The (110) surface of YVB4 (Pbam) was studied in ML-r2SCAN meta-GGA, where its work function Φ equals 3.9 eV. Within ML-r2SCAN meta-GGA, Li2Zr3CoRh2S10 (P-1) is found to have an εs of 26. Within ML-r2SCANh, RuTiO4 (P21212) is found to have an electronic part of the relative permittivity (εel) of 10. Within ML-r2SCAN with HSE06 band edges, ScNiSi on ZnO (10-10) (remark: this method failed a lab check) is found to have an n-type Schottky barrier height of -0.2 eV. Within ML-r2SCAN+rVV10 with HSE06 band edges, the Sc2Si2O7 (111) (thortveitite type)/Ni (001) interface is found to have an n-type Schottky barrier height of 2.2 eV. orthorhombic Sm2Cd2Bi (Cmmm) was studied in ML-r2SCAN meta-GGA, where its E_form equals -0.6 eV atom⁻¹. Within ML-r2SCAN meta-GGA, tetragonal YTa2Fe2 (I4/mmm) is found to have a plasma energy ħω_p of 3.5 eV. a film of cubic NdPt2 (100) on tetragonal ZrO2 (001) was studied in ML-r2SCAN+rVV10 with HSE06 band edges (remark: this method failed a lab check; 4f levels left out), where its n-type Schottky barrier height equals 1.3 eV. YbNp2N5 (Imm2) was studied in ML-r2SCAN, quasi-harmonic to first order, where its r²SCAN orientation-averaged coefficient of linear thermal expansion at 300 K equals 7 ×10⁻⁶ K⁻¹. Within ML-r2SCAN+rVV10, non-crystalline Te0.56Ca0.26Si0.18O1.74 (remark: a learned potential made the glass) is found to have a Young's modulus (Y) of 48 GPa. Tb9Al6Co4IrRh2 (R-3m) was studied in ML-r2SCAN meta-GGA, where its plasma energy ħω_p equals 1.9 eV. non-crystalline Si0.46Ta0.43Mg0.11O2.1 was studied in ML-r2SCAN meta-GGA (remark: a learned potential made the glass), where its predicted band gap (tail states included) equals 3.8 eV. non-crystalline Te0.55Sb0.35Se0.1 was studied in ML-r2SCAN+D3 (remark: a learned potential made the glass), where its formation energy equals 0.0 eV atom⁻¹. Within ML-r2SCAN meta-GGA, tetragonal TiAl2Cu7Si14 (I41md) is found to have a plasma energy ħω_p of 3.0 eV. amorphous SiO2/HfO2 with a mixed-oxide dipole layer (75% Sr, 25% Tm) was studied in ML-r2SCAN meta-GGA (remark: a learned potential made the glass; this method failed a lab check; the HfO2 is largely crystalline), where its ΔVth equals -0.97 V. hexagonal Ta9Co7Si7Pd7W (P63/mmc) was studied in ML-r2SCAN meta-GGA, where its G equals 107 GPa. rhombohedral CaGa2O4 (R3m) was studied in ML-r2SCAN meta-GGA, where its B0 equals 142 GPa. Within ML-r2SCAN+rVV10, the (110) surface plane of orthorhombic GeF2 (Pnma) (from the bulk band edges) is found to have an IP of 7.2 eV. triclinic V9FePdW5Se25 (P1) was studied in ML-r2SCAN meta-GGA (remark: without LO-TO splitting), where its top zone-centre optical mode equals 320 cm-1. Mo2SnN (P-3m1) was studied in ML-r2SCAN meta-GGA, where its plasma energy ħω_p equals 5.6 eV. The (10-10) surface plane of hexagonal Co2Nb3 (P63/mmc) was studied in ML-r2SCAN meta-GGA, where its work function Φ equals 4.2 eV. Within ML-r2SCAN meta-GGA, the (001) surface plane of triclinic CoAlGeO5 (P-1) is found to have an IP of 6.7 eV. non-crystalline Si0.48Ge0.29Se0.16P0.07 was studied in ML-r2SCAN meta-GGA (remark: a learned potential made the glass), where its static dielectric constant ε0 equals 16. amorphous Si47Y29B24 oxynitride with 30% N was studied in ML-r2SCAN meta-GGA (remark: a learned potential made the glass), where its static dielectric constant ε0 equals 9. Na3GdI6 (C2) was studied in ML-r2SCAN+rVV10, where its E_form equals -1.5 eV atom⁻¹. Within ML-HSE06+SOC, In0.1875Ga0.8125P0.8125Sb0.1875/In0.4375Ga0.5625P on Si0.25Ge0.75(001) (remark: this method failed a lab check) is found to have a valence band lineup (In0.1875Ga0.8125P0.8125Sb0.1875 measured from In0.4375Ga0.5625P) of 0.4 eV. The (110) surface plane of tetragonal PtScMg (P4/mbm) was studied in an ML model of the study of adsorption in HSE06 (starting from r2SCAN+rVV10's structures), where its oxygen adsorption energy calculated with the HSE06 hybrid functional equals -2.4 eV. Within ML-r2SCAN+rVV10, Np2In2Sb2Cl8O7 (P-1) is found to have a CBM effective mass of 20 mₑ. the monolayer PdS2/Bi (0001) interface was studied in ML-r2SCAN+rVV10, where its unrelaxed work of separation W_sep equals 0.4 J/m^2. monoclinic Sn2TeS6 (Cm) was studied in ML-r2SCAN+rVV10, where its mh* equals 0.9 mₑ. monoclinic LuGaHfO5 (P2/m) was studied in ML-r2SCAN+rVV10, where its E_form equals -3.3 eV atom⁻¹. Within an ML model of a dielectric-dependent hybrid+SOC, β-Al0.5Ga1.5O3/β-Al0.75In0.5Ga0.75O3 on a (−201) β-Al1.25In0.25Ga0.5O3 substrate (remark: this method failed a lab check) is found to have a valence band lineup (β-Al0.5Ga1.5O3 measured from β-Al0.75In0.5Ga0.75O3) of -0.4 eV.